Properties predicted by machine learning for materials that may not exist (not calculations).

With ML-r2SCAN+rVV10, we obtain for an isolated La solute atom in Bi [R3̄m, no. 166] a solution energy referenced to the solute's elemental chemical potential of -1.31 eV.